Values estimated by a neural network for known or invented materials (not simulated directly):

We ran ML-r2SCAN on SrMnAsF in P4/nmm, tetragonal and found that its effective mass of electrons along the crystallographic c axis is 10.3 m0. We ran ML-r2SCAN+rVV10 on BeAl2TeSe3 in P1 and found that its vibrational contribution to the free energy at 100 K is 39.2 meV/atom. We ran ML-r2SCAN on NiPtSi in P4/nmm, tetragonal and found that its modulus of elasticity is 204 GPa. We ran ML-r2SCAN on brownmillerite Ca2Al2O5 and found that its mean atomic volume is 11.3 Å^3/atom. When YAgSnS3 in Pnma is calculated with ML-r2SCAN and r2SCAN+rVV10, the sub-bandgap reflectance is 0.233. We ran ML-HSE06 on interstitial H in GaVO4 in Cmcm (remark: further charges may be stable) and found that its (+1/0) donor level below the conduction band is 1.93 eV. We ran ML-r2SCAN+rVV10 on a Fm-3m Al(110)/C2/m In2Ge2O7(110) junction and found that its shortest interatomic distance across the interface is 1.79 Å. We ran ML-r2SCAN on Zn18GaPt18Au3 in Cmmm and found that its spin-orbit-corrected cohesive energy E_coh is 3.81 eV atom⁻¹. When BaYMn2O5 in P4/mmm, tetragonal is calculated with ML-r2SCAN+U, the dielectric loss factor ε″ at 633 nm wavelength is 0.1. We ran ML-r2SCAN on CuAu2TaS4 in P-42m, tetragonal and found that its longitudinal wave velocity is 3.05 km s⁻¹. We ran ML-r2SCAN on Dy2Ni2Al in Immm and found that its hydrostatic bulk modulus is 98 GPa. When SrLi3Ag2GeP3Se10 in P23, cubic is calculated with ML-r2SCAN+rVV10 and r2SCAN, the maximum longitudinal piezoelectric voltage coefficient is 59 mV m/N.